Estimated by a model fitted to DFT

MgGeAs2(001) on a Cu2ZnGeTe4(001) substrate by estimated r2SCAN+rVV10 -> ideal work of separation 1.19 J/m²
Pt(111) on a LiI(100) substrate by estimated r2SCAN+rVV10 (remark: this method failed a lab check: work of separation) -> ideal work of separation 0.89 J/m²
Ti(10-11) on an InBr(010) substrate by estimated r2SCAN+rVV10 (remark: this method failed a lab check: work of separation) -> ideal work of separation 1.68 J/m²
cubic CdS(110) on a CdSiAs2(101) substrate by estimated r2SCAN+rVV10 -> ideal work of separation 0.61 J/m²
V2AlC(0001) on a CoGa(110) substrate by estimated r2SCAN+rVV10 -> ideal work of separation 4.75 J/m²
PrCd(100) on a Mo(111) substrate by estimated r2SCAN+rVV10 -> ideal work of separation 3.44 J/m²
β-W(110) on a TiSi(001) substrate by estimated r2SCAN+rVV10 -> ideal work of separation 4.02 J/m²
PrHg(111) on a Ta2AlC(0001) substrate by estimated r2SCAN+rVV10 -> ideal work of separation 3.03 J/m²